Machine-learning estimates, not calculations

When Te on S's site next to a vacancy of Mo in 2H-MoS2 in P63/mmc is calculated with estimated DFT-HSE06 (remark: shallow levels aren't counted), the (2−/−) level's depth below the conduction band minimum is 0.65 eV.

When F on O's site next to Sn on Al's site in alpha-Al2O3 in R-3c is calculated with ML-estimated DFT-HSE06 (remark: shallow levels aren't counted), the (0/2+) level relative to the valence band maximum is 4.84 eV.

When a Fe dopant on a Ga site next to an Ag dopant on a Ga site in β-gallium oxide is calculated with ML-estimated DFT-HSE06, the association energy ((Ag_{Ga}-Fe_{Ga}) (q = -2) from Ag_{Ga} (q = -2) + Fe_{Ga} (q = 0), positive means attraction) is 0.08 eV.

We ran ML-predicted DFT-HSE06 on vanadium in an interstitial position next to a Ca dopant on an In site in ZB indium phosphide (remark: shallow levels aren't counted) and found that its (+/2+) level's depth below the conduction band minimum is 0.67 eV.

When Cu in an interstitial position next to a Ta dopant on a Hf site in ordered Hf0.5Zr0.5O2 in No. 7 (modeled as an ordered alloy) is calculated with ML-estimated DFT-HSE06, the association energy ((Ta_{Hf}-Cu_{i}) (q = -3) from Ta_{Hf} (q = -2) + Cu_{i} (q = -1), positive means attraction) is 0.73 eV.

When Fe on B's site next to a vacancy of As in cubic BAs in F-43m is calculated with ML-predicted DFT-HSE06, the association energy (n-type limit, EF = Ec, positive means attraction) is 1.66 eV.

We ran ML-predicted DFT-HSE06 on Cr in an interstitial position next to a La dopant on a Hf site in HfO2 (hafnium oxide) in No. 29 (remark: shallow levels aren't counted) and found that its (4−/3−) level relative to the valence band maximum is 6.01 eV.

When the O self-interstitial next to a B dopant on an Y site in cubic yttrium oxide is calculated with estimated DFT-HSE06, the association energy ((B_{Y}-O_{i}) (q = +2) from B_{Y} (q = +1) + O_{i} (q = +1), positive means attraction) is 1.09 eV.

We ran ML-DFT-HSE06 on Na on Ga's site next to Na on Ga's site in zinc-blende GaAs in F-43m (remark: shallow levels aren't counted) and found that its (4−/3−) level relative to the valence band maximum is 1.18 eV.

We ran ML-predicted DFT-HSE06 on Li in an interstitial position next to a P dopant on a Si site in zinc-blende Si0.5Ge0.5 (modeled as an ordered alloy) and found that its association energy (p-type limit, EF = Ev, positive means attraction) is -0.4 eV.

When W interstitial migration in zinc-blende gallium phosphide in No. 216 (+2 charge state) is calculated with ML-predicted DFT-HSE06, the migration barrier is 1.52 eV.

We ran ML-estimated DFT-HSE06 on Lu at a substitutional site next to B at a substitutional site in diamond cubic silicon and found that its association energy (neutral pair from neutral constituents, positive means attraction) is 1.18 eV.

We ran ML-predicted DFT-HSE06 on N in an interstitial position next to Fe in an interstitial position in α-tin monoxide in No. 129 and found that its association energy (neutral pair from neutral constituents, positive means attraction) is 1.89 eV.

When Sn on Ti's site next to Zn on Ti's site in rutile TiO2 in P42/mnm is calculated with ML-estimated DFT-HSE06 (remark: shallow levels aren't counted), the (0/+) level relative to the valence band maximum is 0.26 eV.

When a N dopant on an O site next to an As dopant on a Zn site in zincite (zinc oxide) is calculated with estimated DFT-HSE06, the association energy ((As_{Zn}-N_{O}) (q = +2) from As_{Zn} (q = +2) + N_{O} (q = 0), positive means attraction) is 2.31 eV.

We ran ML-DFT-HSE06 on Al on Si's site next to interstitial N in 4H-SiC in P63mc and found that its association energy ((Al_{Si}-N_{i}) (q = 0) from Al_{Si} (q = -1) + N_{i} (q = +1), positive means attraction) is 1.03 eV.

When P on Mg's site next to interstitial Fe in MgO in Fm-3m is calculated with estimated DFT-HSE06, the association energy ((P_{Mg}-Fe_{i}) (q = +5) from P_{Mg} (q = +3) + Fe_{i} (q = +2), positive means attraction) is -1.45 eV.

We ran ML-predicted DFT-HSE06 on P on Si's site next to interstitial K in beta-Si3N4 in P63/m and found that its association energy (p-type limit, EF = Ev, positive means attraction) is -0.58 eV.

We ran ML-DFT-HSE06 on Be on Ga's site next to N on O's site in InGaZnO4 in P2/m (an ordered alloy) (remark: shallow levels aren't counted) and found that its (2−/−) level relative to the valence band maximum is 2.87 eV.

We ran ML-predicted DFT-HSE06 on an Al-site vacancy next to a Cu dopant on an Al site in zinc-blende aluminum arsenide (remark: shallow levels aren't counted) and found that its (2−/−) level relative to the valence band maximum is 1.02 eV.

We ran surrogate DFT-HSE06 on H in an interstitial position next to a Na dopant on a Cu site in Cu2O (cuprous oxide) in No. 224 and found that its association energy (EF = Ev + Eg/2, positive means attraction) is 0.19 eV.

We ran ML-estimated DFT-HSE06 on P interstitial migration in orthorhombic disilicon dinitride oxide in No. 36 (+5 charge state) and found that its migration barrier is 2.21 eV.

We ran ML-estimated DFT-r2SCAN on Mo migration by the vacancy mechanism in In2O3 in Ia-3 (bixbyite, on In's site, paired with a vacancy of In, charge -2) and found that its migration barrier is 2.98 eV.

We ran ML-estimated DFT-HSE06 on a Zr dopant on an Al site next to a Sn dopant on an Al site in w-aluminum nitride and found that its association energy ((Sn_{Al}-Zr_{Al}) (q = 0) from Sn_{Al} (q = -1) + Zr_{Al} (q = +1), positive means attraction) is 1.19 eV.

When P interstitial migration in α-quartz germanium dioxide in No. 152 (+3 charge state) is calculated with ML-DFT-r2SCAN, the migration barrier is 1.31 eV.

We ran ML-predicted DFT-HSE06 on Ni in an interstitial position next to Cu in an interstitial position in diamond (carbon) (remark: shallow levels aren't counted) and found that its (−/0) level relative to the valence band maximum is 4.38 eV.

When Ca on Ce's site next to a vacancy of O in ceria (CeO2) in Fm-3m is calculated with surrogate DFT-HSE06, the association energy ((Ca_{Ce}-V_{O}) (q = +2) from Ca_{Ce} (q = 0) + V_{O} (q = +2), positive means attraction) is 0.65 eV.

We ran surrogate DFT-HSE06 on K in an interstitial position next to a Cu dopant on a Si site in alpha-quartz silica in No. 154 and found that its association energy (neutral pair from neutral constituents, positive means attraction) is 7.92 eV.

When a Se dopant on an O site next to a Nb dopant on a Zr site in baddeleyite (zirconia) is calculated with ML-predicted DFT-HSE06, the association energy (neutral pair from neutral constituents, positive means attraction) is 0.34 eV.

When Mn migration by the interstitial mechanism in GaN in P63mc (wurtzite, charge +4) is calculated with estimated DFT-r2SCAN, the migration barrier is 1.99 eV.

We ran ML-predicted DFT-HSE06 on a F-site vacancy next to an O dopant on a F site in CaF2 (calcium fluoride) in No. 225 and found that its association energy ((O_{F}-V_{F}) (q = +2) from O_{F} (q = +1) + V_{F} (q = +1), positive means attraction) is -0.31 eV.

When Re interstitial migration in zinc-blende ZnSe in No. 216 (+2 charge state) is calculated with estimated DFT-HSE06, the migration barrier is 1.06 eV.